Estimates from a network trained on simulations (not first-principles results):

We ran ML-r2SCAN on Pd3Cu4Zn [P4mm, no. 99] and found that its shear modulus is 52 GPa.
When Zn24GeSi7O32F16 [Cm] is calculated with ML-r2SCAN+U, the shear modulus is 39 GPa.
When sodium lutetium tetrafluoride (NaLuF4) [P3, no. 143] is calculated with ML-r2SCAN, the shear modulus is 46 GPa.
When AcIrI [P4/nmm, no. 129] is calculated with ML-r2SCAN, the shear modulus is 13 GPa.
When CsInF4·2H2O [C2/c, no. 15] is calculated with ML-r2SCAN, the shear modulus is 12 GPa.
We ran ML-r2SCAN on CaHf2N3 [P-3m1, no. 164] and found that its shear modulus is 160 GPa.
We ran ML-r2SCAN on Si4Te5Se3 [P21/c] and found that its shear modulus is 5 GPa.
We ran ML-r2SCAN on LiTa10FeRu10 [P1, no. 1] and found that its shear modulus is 99 GPa.